Approximate values from a learned model (not calculations)

* trigonal Dy<sub>4</sub>Zn<sub>3</sub>Al<sub>3</sub>As<sub>9</sub> (P-3m1, #164): ML-r²SCAN shear modulus 41.0 GPa
* Mg7Zr12Sc3Cd2Ag2 (C2/m): ML-r²SCAN+rVV10 shear modulus 36.8 GPa
* tetragonal Sr<sub>2</sub>Ag<sub>3</sub>Al<sub>6</sub> (I4mm, #107): ML-r²SCAN shear modulus 32.1 GPa
* orthorhombic Mg<sub>3</sub>Be<sub>3</sub>Hg<sub>2</sub>Se<sub>7</sub>S (P2<sub>1</sub>2<sub>1</sub>2<sub>1</sub>, #19): ML-r²SCAN+rVV10 shear modulus 24.5 GPa
* triclinic GdNiSn (P1, #1): ML-r²SCAN shear modulus 44.3 GPa
* orthorhombic Mg<sub>4</sub>AsS<sub>2</sub> (Cmcm, #63): ML-r²SCAN+rVV10 shear modulus 25.8 GPa
* orthorhombic LuNi<sub>2</sub>Fe<sub>2</sub>Be (Cmmm, #65): ML-GGA-PBEsol shear modulus 74 GPa
* triclinic Ca<sub>2</sub>Ni<sub>5</sub>O<sub>12</sub> (P-1, #2): ML-r²SCAN+U+rVV10 shear modulus 54 GPa
* tetragonal ordered Zn<sub>0.5</sub>Cd<sub>0.5</sub>F<sub>2</sub> (I4/mcm, #140): ML-r²SCAN+U shear modulus 34.6 GPa
* TiTaV2O5N (P1): ML-r²SCAN+U shear modulus 91 GPa
* orthorhombic NdPtGe<sub>2</sub> (Immm, #71): ML-r²SCAN shear modulus 59 GPa
* Al3N (Cmmm): ML-r²SCAN shear modulus 68 GPa
* AsO2F·H2O (Pc): ML-r²SCAN+D4 shear modulus 17.5 GPa
* LuHfN2 (P4/nmm): ML-r²SCAN shear modulus 168 GPa
* rhombohedral YAg<sub>3</sub>Te<sub>3</sub> (R-3, #148): ML-r²SCAN+rVV10 shear modulus 16.5 GPa
* cubic CaCo<sub>3</sub>Rh<sub>4</sub>O<sub>12</sub> (Im-3, #204): ML-r²SCAN+U shear modulus 86 GPa
* Ti2W2AlC3 (P-6m2): ML-r²SCAN shear modulus 160 GPa
* Bi3Mg2Ta3O14 (R-3m): ML-r²SCAN shear modulus 88 GPa
* trigonal ReRh<sub>2</sub> (P-3m1, #164): ML-LDA shear modulus 187 GPa
* monoclinic Sr<sub>4</sub>NdIr<sub>3</sub>O<sub>11</sub> (P2, #3): ML-r²SCAN shear modulus 51 GPa
* monoclinic ZrScCO (C2/m, #12): ML-r²SCAN shear modulus 141 GPa
* tetragonal Co<sub>2</sub>MoS<sub>4</sub> (I-42m, #121): ML-r²SCAN+D4 shear modulus 21.5 GPa
* Ca2Zn2NiPd (F-43m): ML-r²SCAN shear modulus 26.6 GPa
* monoclinic Pd<sub>5</sub>Au<sub>4</sub> (C2/m, #12): ML-r²SCAN shear modulus 40.8 GPa